Estimated by a model fitted to DFT

surrogate HSE06 run on 4H-SiC, Cl_Si-F_C complex (remark: shallow levels aren't counted) finished: distance of the -1/-2 level below the conduction band = 0.04 eV